Estimated by a model fitted to DFT

Within ML-predicted hybrid DFT (HSE06), a Cu–In defect pair (Cu<sub>i</sub>–In<sub>C</sub>) in cubic diamond (C) is found to have a binding energy of the complex for (In<sub>C</sub>-Cu<sub>i</sub>)′ formed from In<sub>C</sub>′ + Cu<sub>i</sub><sup>×</sup> (isolated defects minus complex) of 0.42 eV.

A Sc–Na defect pair (Sc<sub>Zr</sub>–Na<sub>Zr</sub>) in m-O<sub>2</sub>Zr was studied in ML-estimated hybrid DFT (HSE06), where its binding energy of the complex for (Na<sub>Zr</sub>-Sc<sub>Zr</sub>)′′ formed from Na<sub>Zr</sub>′ + Sc<sub>Zr</sub>′ (isolated defects minus complex) equals 0.19 eV.

Within ML-estimated hybrid DFT (HSE06), a H–Ni defect pair (H<sub>i</sub>–Ni<sub>Si</sub>) in 4H-CSi (P6<sub>3</sub>mc) is found to have a binding energy of the complex for neutral defects (isolated defects minus complex) of 2.97 eV.

Within estimated hybrid DFT (HSE06), a Zn–Ga defect pair (Zn<sub>In</sub>–Ga<sub>O</sub>) in c-In<sub>2</sub>O<sub>3</sub> is found to have a binding energy of the complex for neutral defects (isolated defects minus complex) of 2.85 eV.

A Li–H defect pair (Li<sub>i</sub>–H<sub>i</sub>) in diamond cubic Si was studied in surrogate hybrid DFT (HSE06), where its binding energy of the complex for Fermi energy at the valence band edge (isolated defects minus complex) equals -0.31 eV.

A Mo–Cl defect pair (Mo<sub>Sn</sub>–Cl<sub>O</sub>) in rutile O<sub>2</sub>Sn (P4<sub>2</sub>/mnm) was studied in surrogate hybrid DFT (HSE06), where its binding energy of the complex for (Cl<sub>O</sub>-Mo<sub>Sn</sub>)<sup>•</sup> formed from Cl<sub>O</sub><sup>•</sup> + Mo<sub>Sn</sub><sup>×</sup> (isolated defects minus complex) equals 0.27 eV.

Within ML-hybrid DFT (HSE06), a C–As defect pair (C<sub>i</sub>–As<sub>Si</sub>) in α-quartz O<sub>2</sub>Si is found to have a binding energy of the complex for Fermi energy at mid-gap (isolated defects minus complex) of 1.96 eV.

Within surrogate hybrid DFT (HSE06), a C–Be defect pair (C<sub>S</sub>–Be<sub>Zn</sub>) in cubic SZn is found to have a binding energy of the complex for (Be<sub>Zn</sub>-C<sub>S</sub>)′′ formed from Be<sub>Zn</sub><sup>×</sup> + C<sub>S</sub>′′ (isolated defects minus complex) of 0.04 eV.

Within ML-hybrid DFT (HSE06), Si on Ga's site next to a vacancy of Zn in InGaZnO4 (P2/m) (an ordered alloy) is found to have a binding energy of the complex for (Si<sub>Ga</sub>-V<sub>Zn</sub>)′ formed from Si<sub>Ga</sub><sup>•</sup> + V<sub>Zn</sub>′′ (isolated defects minus complex) of 0.9 eV.

Within ML-hybrid DFT (HSE06), a Ca–Al defect pair (Ca<sub>Si</sub>–Al<sub>Si</sub>) in sinoite (N<sub>2</sub>OSi<sub>2</sub>) is found to have a binding energy of the complex for neutral defects (isolated defects minus complex) of 1.15 eV.

Within ML-predicted hybrid DFT (HSE06), a Mn–F defect pair (Mn<sub>Ga</sub>–F<sub>O</sub>) in β-Ga<sub>2</sub>O<sub>3</sub> is found to have a binding energy of the complex for (F<sub>O</sub>-Mn<sub>Ga</sub>)<sup>••</sup> formed from F<sub>O</sub><sup>•</sup> + Mn<sub>Ga</sub><sup>•</sup> (isolated defects minus complex) of -0.44 eV.

A Ta–Li defect pair (Ta<sub>La</sub>–Li<sub>Al</sub>) in rhombohedral perovskite AlLaO<sub>3</sub> was studied in ML-hybrid DFT (HSE06), where its binding energy of the complex for neutral defects (isolated defects minus complex) equals 7.77 eV.

Within ML-estimated hybrid DFT (HSE06), a vacancy–Te defect pair (V<sub>La</sub>–Te<sub>O</sub>) in A-La<sub>2</sub>O<sub>3</sub> is found to have a binding energy of the complex for (Te<sub>O</sub>-V<sub>La</sub>)′ formed from Te<sub>O</sub><sup>••</sup> + V<sub>La</sub>′′′ (isolated defects minus complex) of 3.19 eV.

Within ML-estimated hybrid DFT (HSE06), a vacancy–Zn defect pair (V<sub>O</sub>–Zn<sub>Y</sub>) in cubic O<sub>3</sub>Y<sub>2</sub> is found to have a binding energy of the complex for Fermi energy at the conduction band edge (isolated defects minus complex) of 0.72 eV.

Within estimated hybrid DFT (HSE06), a Si–Mg defect pair (Si<sub>N</sub>–Mg<sub>Ga</sub>) in hexagonal GaN is found to have a binding energy of the complex for (Mg<sub>Ga</sub>-Si<sub>N</sub>)′′ formed from Mg<sub>Ga</sub>′ + Si<sub>N</sub>′ (isolated defects minus complex) of -0.87 eV.

Within estimated hybrid DFT (HSE06), a Se–Sc defect pair (Se<sub>O</sub>–Sc<sub>Be</sub>) in α-BeO is found to have a binding energy of the complex for (Sc<sub>Be</sub>-Se<sub>O</sub>)<sup>•••</sup> formed from Sc<sub>Be</sub><sup>•</sup> + Se<sub>O</sub><sup>••</sup> (isolated defects minus complex) of -0.91 eV.